Machine-learning estimates, not calculations

formula & symmetry & case & theory & remark & result \\
\hline
GeO2 & P42/mnm & diffusing B interstitials with charge +1, rutile & ML-HSE06 & - & migration barrier 1.64 eV \\
β-Si3N4 & - & Mn on Si's site next to a vacancy of Si & ML-estimated HSE06 & shallow levels aren't counted & transition level above valence band (-2/-3) 2.75 eV \\
Si2N2O & Cmc21 & substitutional Se on the N site paired with a single Ga atom replacing O at nearest-neighbour distance & surrogate HSE06 & shallow levels aren't counted & -1/-2 ionization level above the VBM 5.14 eV \\
4H-SiC & P63mc & complex of selenium replacing a silicon atom and a potassium atom at an interstitial site & ML-estimated HSE06 & - & charge-conserving binding energy for Se_Si(+2) + K_i(+1) → Se_Si–K_i(+3) -0.91 eV \\